The numbers that follow are not calculations or measurements: all are machine-learned estimates of what the specified method would give. Some random noise has been added.

As for the B adatom trapped at a vacancy left by a missing Mo atom in single-layer MoS₂, the pair binding strength (energy by which the neutral pair lies below its separate neutral constituents) with estimated DFT-HSE06 comes out at 4.6 eV.
[estimated DFT-HSE06] The E_b (positive means attraction) for neutral defects for substitutional Ni adjacent to substitutional Be (NiSi–BeSi) in diamond cubic elemental silicon (Fd-3m) is 0.3 eV.
According to estimated DFT-r2SCAN, the dopant segregation energy (best interface site relative to the semiconductor interior, negative if the interface is preferred) for the Ru₂Si (Co2Si type)/SiGe(110) interface with a substitutional Sb atom (remark: an idealized interface) equals -1.2 eV.
For a nearest-neighbor Te$_\text{P}$–Cd$_\text{In}$ pair in zinc-blende indium monophosphide, the binding energy E$_b$ (neutral defects, energy released on pairing) expected from estimated DFT-HSE06 is 2.0 eV.
In this work, the interfacial segregation energy for substitutional Sb at the Ge(001) face beneath a layer of NiGe (MnP type) (remark: an idealized interface) at the estimated DFT-r2SCAN level is -1.1 eV.
[estimated r²SCAN+rVV10] The relaxed separation work (lower of the values for leaving the impurity on the film or on the substrate) for a film of W(110) on monazite-type LaPO₄(010) with 4.6 Mg atoms per square nanometre at the interface (remark: this method failed a lab check: a work of adhesion's change between two substrates) is 1.22 J/m^2.
Note that the estimated DFT-r2SCAN minimum segregation energy (interface minus semiconductor interior, at the most favourable site) for the Bi (arsenic type)/Si(111) heterointerface hosting W at an interstitial site (remark: an idealized interface) is about -0.5 eV.
The impurity-modified work of separation obtained with estimated DFT-r2SCAN for the Co(0001)/X1 oxyorthosilicate-type La₂SiO₅(100) junction incorporating O at a dose of 9.5e14 cm^-2 (remark: not checked against measurements) is 0.32 J/m^2.
For the binding energy of the complex (neutral pair from neutral constituents, > 0 is attractive) for the Cl_{i}–Pd_{i} center in CuAu-I ordered As2GaIn (ordered arrangement of the alloy atoms), the estimated DFT-HSE06 value is about 0.6 eV.
According to estimated DFT-HSE06, the binding energy (positive if they attract) (between neutral defects) for the Cl interstitial adjacent to the Hf interstitial in alpha-alumina equals 7.5 eV.
The estimated DFT-HSE06 value of the binding energy (positive if they attract) (between neutral defects) for Na on Ge's site next to interstitial Zr in zinc-blende SiGe (F-43m, an ordered alloy) is 3.13 eV.
